ML estimates for known or invented materials (not first-principles results):

With ML-DFT-r2SCAN, we obtain for yttrium carbodiimide (No. 12) a static dielectric constant κ of 10.6.

With an ML model of the study of a defect (r2SCAN, against HSE06's band edges), we obtain for the point defect Cuᵢ in Sc₂O₂Se (No. 70) (remark: further charges may be stable) an E_form (mid-gap Fermi level, growth conditions favoring the defect) of 1.63 eV.